Li2BeGe (F-43m) was studied in ML-r2SCAN+rVV10, where its ρ_calc equals 3.08 g/cc.

BeCoP2Pd (C2, #5) was studied in ML-r2SCAN meta-GGA, where its real permittivity ε′ at 633 nm equals 5.3.